According to ML-DFT-r2SCAN, a largely disordered W3La electrode on amorphous HfSiO4 (remark: a learned potential made the glass) has an ideal work of separation with unrelaxed surfaces of 2.7 J m⁻².

According to ML-DFT-r2SCAN, a crystalline Ta3MoN4 electrode on amorphous ZrO2, interfacial oxygen 4.5 nm⁻² (remark: a learned potential made the glass) has an ideal work of separation with unrelaxed surfaces of 4.7 J m⁻².

According to ML-DFT-r2SCAN, largely disordered Y3Rh on amorphous ZrO2 (remark: a learned potential made the glass) has an ideal work of separation with unrelaxed surfaces of 4.7 J m⁻².

According to ML-DFT-r2SCAN, a largely disordered Ni3O electrode on amorphous HfO2 (remark: a learned potential made the glass) has an ideal work of separation with unrelaxed surfaces of 1.8 J m⁻².